Surrogate-model predictions

At the ML-estimated DFT-HSE06 level, the C–O complex (C_N–Oᵢ) in hexagonal GaN shows an association energy (C_N (q = +3) + Oᵢ (q = +1) + h⁺ → (C_N-Oᵢ) (q = +5), positive = bound) of 2.79 eV.
At the ML-predicted DFT-r2SCAN level, interstitial vanadium diffusion in polar orthorhombic HfO₂ (Pca2₁) (q = +1) shows a migration barrier of 2.42 eV.
According to ML-estimated DFT-HSE06, the Pd–Cu complex (Pd_Si–Cuᵢ) in diamond cubic Si (Fd3̄m) (remark: shallow levels aren't counted) has an acceptor level (0/−1) above Ev of 0.85 eV.
According to surrogate DFT-HSE06, the Hf–Si complex (Hf_B–Si_B) in h-BN has an association energy (Hf_B (q = +1) + Si_B (q = +1) → (Hf_B-Si_B) (q = +2), positive = bound) of -0.58 eV.
At the estimated DFT-HSE06 level, the As–As complex (As_O–As_O) in alpha-Al₂O₃ (R3̄c) shows an association energy (As_O (q = -1) + As_O (q = -1) → (As_O-As_O) (q = -2), positive = bound) of 0.22 eV.
According to ML-estimated DFT-HSE06, Ti on Ga's site next to interstitial H in beta-Ga2O3 (C2/m) (remark: shallow levels aren't counted) has a double donor level (+2/+1) above Ev of 3.12 eV.
At the ML-predicted DFT-HSE06 level, the Ba–K complex (Ba_Si–Kᵢ) in β-Si₃N₄ shows an association energy (Ba_Si (q = -1) + Kᵢ (q = +1) → (Ba_Si-Kᵢ) (q = 0), positive = bound) of 1.33 eV.
At the surrogate DFT-HSE06 level, the Mn–Na complex (Mn_Zr–Naᵢ) in ZrHfO₄ (Pc) (ordered alloy) (remark: shallow levels aren't counted) shows an acceptor level (0/−1) above Ev of 2.58 eV.